Neural-network predictions for possibly hypothetical materials (not calculations)

We ran ML-r2SCAN meta-GGA on AgCaPuO5 [C2/c] and found that its hole effective mass mp* is 4 m_e.
When Pd on Cl's site in ErMoO4Cl [C2/m] is calculated with ML-r²SCAN with HSE06 band edges (remark: further charges may be stable; 4f levels left out), the (0/+) level relative to the valence band maximum is 2.0 eV.
When copper replacing magnesium in CdHg₂MgTe₄ [I-42m, #121] (in the growth that favours it most) is calculated with ML-r²SCAN+rVV10 with HSE06 band edges (remark: further charges may be stable), the defect formation energy E^f for a mid-gap Fermi level is 0.3 eV.
When Na₂GeH₆(211) surface [Fm-3m, #225] is calculated with ML-r2SCAN meta-GGA, the ionization energy is 4.9 eV.
When SrPdSnSi2 [I4mm] is calculated with ML-r2SCAN meta-GGA, the estimated band gap Eg is 0.0 eV.
We ran ML-r2SCAN meta-GGA on Ti2IrGa3 [Cm] and found that its resistivity ρ at 300 K is 82 μΩ cm.
We ran ML-r2SCAN meta-GGA on Ca6Y7Ni7B2C2 [P-3m1] and found that its plasma frequency is 2.1 eV.
When V3Zr on amorphous SiO2 is calculated with ML-r2SCAN meta-GGA (remark: a learned potential made the glass; this method failed a lab check), the effective work function is 3.7 eV.
We ran ML-r²SCAN, quasi-harmonic to first order on GaWY₂ [P4/mmm, #123] and found that its direction-averaged linear expansion coefficient αL(300 K) computed with the r2SCAN functional is 10 ×10⁻⁶ K⁻¹.
When P4₂/mbc PdSe (100) covered by P6₃/mmc Tm (0001) is calculated with ML-r²SCAN+rVV10 (remark: this method failed a lab check), the W_sep is 3.8 J/m2.
We ran ML-r2SCAN meta-GGA on Sc3Al17Fe16 [Cmmm] and found that its shear modulus μ is 79 GPa.
We ran ML-r²SCAN+rVV10 with HSE06 band edges on a P6/mmm NbAu₂ (10-10) contact on R3m BaTiO₃ (11-20) (remark: this method failed a lab check) and found that its n-type barrier height is 0.2 eV.
We ran ML-r2SCAN meta-GGA on SnNaKF₆ [P-31c, #163] and found that its CBM effective mass is 0.8 m_e.
We ran ML-HSE06 hybrid DFT on InAg₂BS₄ [I-4, #82] and found that its estimated band gap Eg is 2.2 eV.
We ran ML-HSE06 hybrid DFT on AgNdSe₂(101) surface [P-42₁m, #113] (from the bulk band edges) (remark: 4f levels left out) and found that its ionization energy is 5.7 eV.
When Zr3TiCu2O10 [P1] is calculated with ML-HSE06 hybrid DFT, the estimated band gap Eg is 3.4 eV.
When N₂₁H₁₄F₂O₂ [P-1, #2] is calculated with ML-r²SCAN+rVV10, the estimated band gap Eg is 2.0 eV.
We ran ML-r2SCAN meta-GGA on Y₂Mg₂Si₂AuZn [P-4m2, #115] and found that its shear modulus μ is 47 GPa.
We ran ML-r2SCAN meta-GGA on the Cu_Ni + Ni_Cu antisite pair in Ni₄Cu₄Zr₃ [P321, #150] (charge: 0) and found that its total energy change on exchanging the positions of two nearby atoms is 0.0 eV.
When an AlZn gate on amorphous SiO₂ is calculated with ML-r2SCAN meta-GGA (remark: a learned potential made the glass; this method failed a lab check), the effective work function is 4.0 eV.
We ran ML-r²SCAN+U on Ir₂NiMgLa₄O₁₂ [Pm, #6] and found that its E_f is -2.7 eV/atom.
We ran ML-r²SCAN+rVV10 with HSE06 band edges on Fm-3m BaS(100) on P63/mmc WSe2(0001) and found that its valence band lineup (BaS measured from WSe₂) is -0.1 eV.
When the oxygen self-interstitial in Pt₂MgBaO₆ [P6₃/mcm, #193] is calculated with ML-r²SCAN with HSE06 band edges (remark: further charges may be stable), the (0/+) level relative to the valence band maximum is 0.6 eV.
We ran ML-r²SCAN+rVV10 on Cd₂Al₁₂Li₃Na₉Te₂₆ [P1, #1] and found that its bulk modulus K is 27 GPa.